Q: What does ML-r2SCAN give for monoclinic Ca2ScTiP4 (space group P2/m, no. 10)?
A: The ε_2 at 633 nm is 11.3.